Surrogate-model predictions

ML-HSE06 predicts that a single Na atom replacing Si and an extra C atom between lattice sites on neighbouring sites in 4H-SiC has a Fermi-level-dependent binding energy at the valence band's top of 2.48 eV. estimated HSE06 gives the Mg_Hf-P_O pair in monoclinic HfO2 in P21/c a fixed-charge binding energy (q = +5) of 4.17 eV. ML-estimated HSE06 predicts that the C_O-Fe_i pair in alpha-Al2O3 in R-3c (remark: shallow levels aren't counted) has a thermodynamic +8/+6 level above the valence band of 0.57 eV. ML-predicted HSE06 gives the nitrogen vacancy beside substitutional antimony on the gallium sublattice in wurtzite GaN a binding energy evaluated at mid-gap of -0.3 eV. estimated HSE06 predicts that the Ag_Zr-Ta_Zr pair in monoclinic ZrO2 (remark: shallow levels aren't counted) has a 0/-1 thermodynamic level below the CBM of 3.67 eV.